These calculated values have been blurred a little, so none is exact

Within approximate HSE06, a vacancy of O next to interstitial H in α-Al2O3 in R-3c (remark: the atom fills the vacancy) is found to have a charge transition level (+3/+1) below the conduction band minimum of 6.03 eV.